Estimates from a network trained on simulations for known or invented materials (not simulated directly).

ML-r²SCAN+rVV10 gives orthorhombic ruthenium diphosphide (010)/hexagonal molybdenum diselenide (0001) (remark: this method failed a lab check) a work of separation (WoS) of 0.39 J/m².
ML-r²SCAN+rVV10 gives amorphous Zn0.46Sn0.28W0.26O1.8 (remark: a learned potential made the glass) a Young's modulus of 81 GPa.
ML-r2SCAN gives the Zr2W3Re (10-14) surface (R-3m) an E_surf of 3.26 J/m².
ML-r2SCAN gives a dilute Al dopant in Mo (molybdenum) (Im-3m) an enthalpy of dissolution of the solute from its elemental form of -0.65 eV.